Output of a DFT surrogate for possibly hypothetical materials:

With ML-r²SCAN, we obtain for a neutral Si vacancy in FeCu2Si2Ni9Au in P-6m2 (Si-rich) an E_form of 2.83 eV.
With ML-r²SCAN, we obtain for Ir and Si on each other's sites in MgIr3Si7 in R-3c (charge: 0) a formation energy of a close antisite pair of 2.31 eV.
Calculations on AlB3O6 in P21/c with ML-PBEsol+U (remark: without LO-TO splitting) yield a highest phonon wavenumber at q = 0 (without LO–TO splitting) of 1416 cm⁻¹.
Calculations on the (10-2) Ti3Ni2Rh surface in P2/m with ML-RPBE yield a RPBE ΔE_ads(*N) of -2.06 eV.
With ML-r2SCAN on a learned potential's paths, we obtain for migration of the actinium vacancy in Ac2MnO2Se2 in P-4m2 (ion charge: 1, path: the easiest) a diffusion barrier of 2.39 eV.
With ML-r2SCAN with HSE06 band edges, we obtain for F vacancy in BaHfF6 in Cmme (remark: further charges may be stable) an E(+1/0) - E_VBM of 7.96 eV.
With ML-r²SCAN, we obtain for the (30-31) Ru3Pt surface in P63/mmc a work function Φ of 5.05 eV.
With ML-r2SCAN+rVV10, we obtain for amorphous Hf0.62W0.26La0.1Ta0.02O2.22 (remark: a learned potential made the glass) an E_form of -3.24 eV atom⁻¹.
With an ML model of a dielectric-dependent hybrid+SOC, we obtain for the SrTiO3/Sr0.5Ca0.5HfO3 heterojunction (substrate: LaScO3(001)) (remark: this method failed a lab check) a conduction band offset of Sr0.5Ca0.5HfO3 with respect to SrTiO3 of 2.31 eV.
Calculations on PbBi2O4 in Pcc2 with ML-HSE06 yield an E_f of -1.08 eV atom⁻¹.
Calculations on N on O's site in Zn2Sn3O8 in P63mc (in the growth that favours it most) with ML-r2SCAN with HSE06 band edges (remark: further charges may be stable) yield a formation energy with the Fermi level at midgap of 2.74 eV.
With ML-r2SCAN+rVV10 with HSE06 band edges, we obtain for a LaPt2(110) [Fd-3m] contact on AlGa3N4(010) [Cm] [wurtzite (11-20)] (remark: this method failed a lab check) a barrier height Φ_Bn of 1.61 eV.
Calculations on Na4B2P3C5N7 in Pnma with ML-SCAN yield a predicted electronic band gap of 4.57 eV.
Calculations on amorphous Si0.51P0.33Pb0.11B0.05O2.03 with ML-r2SCAN+rVV10 (remark: a learned potential made the glass) yield an E_form of -2.59 eV atom⁻¹.
Calculations on La-doped Ta at 500 K with ML-r²SCAN yield an intergranular segregation free energy of -1.36 eV.
Calculations on LaAuO2 in R-3m (at 300 K) with ML-r²SCAN yield a lattice thermal conductivity κ_pure of isotopically pure material of 8.4 W/m·K.
With an ML model of a learned potential, we obtain for amorphous Si58Ti20Sr17Al5 oxide a density ρ of 2.92 g/cc.
Calculations on YScCS in P63mc with ML-HSE06 yield a predicted electronic band gap of 0.70 eV.
With ML-r2SCAN+rVV10, we obtain for amorphous Ta0.77Nb0.14Ba0.09O2.365 (remark: a learned potential made the glass) a density ρ of 6.91 g/cc.
With ML-r²SCAN, we obtain for the neutral point defect v_P in Ti3V2Si2P3 in Fm-3m (phosphorus chemical potential at its upper limit) an E_form of 2.63 eV.
Calculations on LaV8O16 in P-1 with ML-r2SCAN+U yield an effective hole mass of 5.6 m0.
Calculations on the point defect Mg_Ga in Cu3Ga3Te4Se2 in C2 (in the growth environment that most promotes this defect) with ML-r2SCAN+rVV10 with HSE06 band edges (remark: further charges may be stable) yield a formation energy with the Fermi level at midgap of 0.23 eV.
Calculations on Rb3Au5O4 in P-1 with ML-r²SCAN yield a modulus of rigidity (G) of 8.6 GPa.
Calculations on the (011) surface of SrAg2S2 in Pnma with ML-r2SCAN+rVV10 yield a surface formation energy of 0.74 J/m2.
With ML-r²SCAN, we obtain for AcS2 in P21/c a predicted electronic band gap of 1.24 eV.
With ML-r²SCAN, we obtain for the (110) KBi2CuS4 surface in Cmc21 an E_vac − E_VBM of 4.37 eV.
With ML-r²SCAN, we obtain for the (24-1) surface of Zr3Mn8Si in Cm a work function Φ of 3.78 eV.
Calculations on a stack of two Zn3Si4O10(OH)2 monolayers with ML-r2SCAN+rVV10 (remark: this method failed a lab check) yield a W_sep of 0.271 J/m2.
With ML-r2SCAN+rVV10 with HSE06 band edges, we obtain for a NiS(02-21) [R3m] contact on CdS(10-10) [P63mc], lattice match 2 (remark: this method failed a lab check) a barrier height Φ_Bn of 0.75 eV.
Calculations on the (301) BaLaCuS3 surface in Pnma with ML-r2SCAN+rVV10 yield a surface formation energy of 0.76 J/m2.
Calculations on the (102) Ac2Ni2O3Se2 surface in Pm with ML-r²SCAN yield an E_vac − E_VBM of 4.23 eV.
With ML-r2SCAN+U, we obtain for Mn3Ni3Mo6As3O29 in P2/m (remark: without LO-TO splitting) a highest phonon wavenumber at q = 0 (without LO–TO splitting) of 984 cm⁻¹.